Machine-learning estimates.

## junction between In₀.₁₈₇₅Ga₀.₈₁₂₅As₀.₀₆₂₅Sb₀.₉₃₇₅ and InₓAl₁₋ₓAs (x = 0.875), coherently strained to (001)-oriented GaSb
ML-HSE06 + SOC results
remark: this method failed a lab check
hole barrier from the first layer into the second: 0.63 eV

## junction between GaAs₁₋ₓPₓ (x = 0.25) and Si₁₋ₓGeₓ (x = 0.71875), coherently strained to (001)-oriented Si₀.₇₅Ge₀.₂₅
ML-HSE06 + SOC results
remark: this method failed a lab check
hole barrier from the first layer into the second: -0.40 eV

## junction between InₓAl₁₋ₓAs (x = 0.3125) and ZnTe, coherently strained to (001)-oriented Hg₀.₁₂₅Mg₀.₈₇₅Se
ML-HSE06 + SOC results
remark: this method failed a lab check
hole barrier from the first layer into the second: -0.30 eV

## junction between ZnS₁₋ₓTeₓ (x = 0.3125) and InₓGa₁₋ₓAs (x = 0.0625), coherently strained to (001)-oriented GaAs
ML-HSE06 + SOC results
remark: this method failed a lab check
hole barrier from the first layer into the second: -0.54 eV

## InAs0.9375Sb0.0625/In0.8125Al0.1875As on AlAs0.125Sb0.875(001)
ML-HSE06 + SOC results
remark: this method failed a lab check
hole barrier from the first layer into the second: 0.12 eV

## InAs/In0.6875Ga0.3125As on GaSb(001)
ML-HSE06 + SOC results
remark: this method failed a lab check
hole barrier from the first layer into the second: -0.10 eV

## AlAs/InAs0.75Sb0.25 on AlSb(001)
ML-HSE06 + SOC results
remark: this method failed a lab check
hole barrier from the first layer into the second: -0.40 eV

## In0.75Ga0.25As/Al0.8125Ga0.1875Sb on AlSb(001)
ML-HSE06 + SOC results
remark: this method failed a lab check
hole barrier from the first layer into the second: -0.08 eV

## junction between AlₓGa₁₋ₓSb (x = 0.5625) and AlₓGa₁₋ₓSb (x = 0.9375), coherently strained to (001)-oriented InAs
ML-HSE06 + SOC results
remark: this method failed a lab check
hole barrier from the first layer into the second: 0.17 eV

## junction between GaSb and AlₓGa₁₋ₓSb (x = 0.375), coherently strained to (110)-oriented In₀.₉₃₇₅Ga₀.₀₆₂₅P
ML-HSE06 + SOC results
remark: this method failed a lab check
hole barrier from the first layer into the second: 0.17 eV

## junction between AlₓGa₁₋ₓSb (x = 0.125) and InAs₁₋ₓPₓ (x = 0.0625), coherently strained to (001)-oriented GaSb
ML-HSE06 + SOC results
remark: this method failed a lab check
hole barrier from the first layer into the second: 0.53 eV

## junction between Ge₁₋ₓSnₓ (x = 0.125) and Zn₀.₃₁₂₅Mg₀.₆₈₇₅S₀.₈₇₅Te₀.₁₂₅, coherently strained to (001)-oriented Si₀.₂₁₈₇₅Ge₀.₇₈₁₂₅
ML-HSE06 + SOC results
remark: this method failed a lab check
hole barrier from the first layer into the second: 2.24 eV

## In0.375Ga0.625As/In0.3125Ga0.6875As on Ge(001)
ML-HSE06 + SOC results
remark: this method failed a lab check
hole barrier from the first layer into the second: 0.02 eV

## junction between In₀.₂₅Ga₀.₇₅As₀.₁₈₇₅P₀.₈₁₂₅ and In₀.₅Al₀.₅As₀.₅₆₂₅Sb₀.₄₃₇₅, coherently strained to (001)-oriented In₀.₆₂₅Ga₀.₃₇₅P
ML-HSE06 + SOC results
remark: this method failed a lab check
hole barrier from the first layer into the second: -0.71 eV

## junction between AlAs₁₋ₓSbₓ (x = 0.5625) and InAs, coherently strained to (001)-oriented InAs
ML-HSE06 + SOC results
remark: this method failed a lab check
hole barrier from the first layer into the second: 0.05 eV

## junction between ZnTe and In₀.₂₅Al₀.₇₅As₀.₆₂₅Sb₀.₃₇₅, coherently strained to (110)-oriented MgS₀.₅Te₀.₅
ML-HSE06 + SOC results
remark: this method failed a lab check
hole barrier from the first layer into the second: -0.17 eV

## GaAs0.3125Sb0.6875/In0.25Ga0.75As0.875Sb0.125 on InP(001)
ML-HSE06 + SOC results
remark: this method failed a lab check
hole barrier from the first layer into the second: 0.38 eV

## junction between InₓGa₁₋ₓAs (x = 0.4375) and ZnSe₁₋ₓTeₓ (x = 0.6875), coherently strained to (001)-oriented InP
ML-HSE06 + SOC results
remark: this method failed a lab check
hole barrier from the first layer into the second: 0.18 eV

## Al0.25Ga0.75Sb/In0.8125Al0.1875As0.5Sb0.5 on InAs(001)
ML-HSE06 + SOC results
remark: this method failed a lab check
hole barrier from the first layer into the second: 0.15 eV

## Cd0.9375Mg0.0625S0.6875Te0.3125/Ge on AlAs(110)
ML-HSE06 + SOC results
remark: this method failed a lab check
hole barrier from the first layer into the second: -0.98 eV

## junction between InAs and In₀.₂₅Al₀.₇₅As₀.₂₅Sb₀.₇₅, coherently strained to (001)-oriented GaSb
ML-HSE06 + SOC results
remark: this method failed a lab check
hole barrier from the first layer into the second: -0.20 eV

## junction between InₓGa₁₋ₓAs (x = 0.25) and InSb, coherently strained to (001)-oriented GaP
ML-HSE06 + SOC results
remark: this method failed a lab check
hole barrier from the first layer into the second: -1.29 eV

## junction between InAs and In₀.₅₆₂₅Al₀.₁₈₇₅Ga₀.₂₅As, coherently strained to (110)-oriented GaAs
ML-HSE06 + SOC results
remark: this method failed a lab check
hole barrier from the first layer into the second: 0.28 eV

## Al0.875Ga0.125Sb/In0.375Ga0.625Sb on InP(001)
ML-HSE06 + SOC results
remark: this method failed a lab check
hole barrier from the first layer into the second: -0.52 eV

## GaP0.8125Sb0.1875/MgS0.8125Se0.1875 on GaAs(110)
ML-HSE06 + SOC results
remark: this method failed a lab check
hole barrier from the first layer into the second: 2.34 eV

## junction between In₀.₅₆₂₅Al₀.₂₅Ga₀.₁₈₇₅As and GaSb, coherently strained to (001)-oriented InP
ML-HSE06 + SOC results
remark: this method failed a lab check
hole barrier from the first layer into the second: -0.98 eV

## junction between InₓAl₁₋ₓAs (x = 0.0625) and GaAs₁₋ₓPₓ (x = 0.0625), coherently strained to (001)-oriented GaAs
ML-HSE06 + SOC results
remark: this method failed a lab check
hole barrier from the first layer into the second: -0.49 eV

## Zn0.25Cd0.75Se/Zn0.3125Cd0.1875Mg0.5Se0.75Te0.25 on InP(001)
ML-HSE06 + SOC results
remark: this method failed a lab check
hole barrier from the first layer into the second: -0.06 eV

## junction between MgSe₁₋ₓTeₓ (x = 0.25) and In₀.₁₂₅Ga₀.₈₇₅As₀.₂₅Sb₀.₇₅, coherently strained to (110)-oriented GaAs
ML-HSE06 + SOC results
remark: this method failed a lab check
hole barrier from the first layer into the second: -1.94 eV

## junction between In₀.₃₇₅Ga₀.₆₂₅As₀.₈₇₅Sb₀.₁₂₅ and InP, coherently strained to (001)-oriented InAs
ML-HSE06 + SOC results
remark: this method failed a lab check
hole barrier from the first layer into the second: 0.53 eV

## junction between In₀.₈₇₅Al₀.₁₂₅P₀.₂₅Sb₀.₇₅ and Cd₀.₅Mg₀.₅Se₀.₆₈₇₅Te₀.₃₁₂₅, coherently strained to (001)-oriented ZnTe
ML-HSE06 + SOC results
remark: this method failed a lab check
hole barrier from the first layer into the second: 1.36 eV

## junction between In₀.₇₅Ga₀.₂₅As₀.₃₇₅P₀.₆₂₅ and MgSe, coherently strained to (110)-oriented InP
ML-HSE06 + SOC results
remark: this method failed a lab check
hole barrier from the first layer into the second: 1.64 eV